## BaTiO3/PbSnO3 on K0.5Ag0.5TaO3(001)
an ML model of a dielectric-dependent hybrid+SOC results
remark: this method failed a lab check
conduction band offset (PbSnO3 relative to BaTiO3): 0.25 eV

## LaScO3/PbTiO3, pseudomorphic on BaSn0.25Ti0.75O3(001)
an ML model of a dielectric-dependent hybrid+SOC results
remark: this method failed a lab check
conduction band offset (PbTiO3 relative to LaScO3): -2.72 eV

## β-(AlxGa1−x)2O3 (x = 0.25)/β-Al0.25In0.25Ga1.5O3, pseudomorphic on β-Al0.75In0.25GaO3(001)
an ML model of a dielectric-dependent hybrid+SOC results
remark: this method failed a lab check
conduction band offset (β-Al0.25In0.25Ga1.5O3 relative to β-Al0.5Ga1.5O3): -0.37 eV

## Sr0.5Pb0.5ZrO3/CaHfO3 on CaHfO3(001)
an ML model of a dielectric-dependent hybrid+SOC results
remark: this method failed a lab check
conduction band offset (CaHfO3 relative to Sr0.5Pb0.5ZrO3): 1.43 eV

## LaAlxSc1−xO3 (x = 0.75)/SrSnxTi1−xO3 (x = 0.75), pseudomorphic on SrTiO3(001)
an ML model of a dielectric-dependent hybrid+SOC results
remark: this method failed a lab check
conduction band offset (SrSn0.75Ti0.25O3 relative to LaAl0.75Sc0.25O3): -1.01 eV

## β-AlIn0.5Ga0.5O3/β-Al1.5In0.5O3 on β-Al0.25Ga1.75O3(−201)
an ML model of a dielectric-dependent hybrid+SOC results
remark: this method failed a lab check
conduction band offset (β-Al1.5In0.5O3 relative to β-AlIn0.5Ga0.5O3): 0.72 eV

## β-Y2O3/β-(AlxGa1−x)2O3 (x = 0.375), pseudomorphic on β-Al1.5In0.25Ga0.25O3(001)
an ML model of a dielectric-dependent hybrid+SOC results
remark: this method failed a lab check
conduction band offset (β-Al0.75Ga1.25O3 relative to β-Y2O3): -1.07 eV

## β-(InxGa1−x)2O3 (x = 0.125)/β-Al0.25In0.25Ga1.5O3, pseudomorphic on β-AlGaO3(−201)
an ML model of a dielectric-dependent hybrid+SOC results
remark: this method failed a lab check
conduction band offset (β-Al0.25In0.25Ga1.5O3 relative to β-In0.25Ga1.75O3): 0.16 eV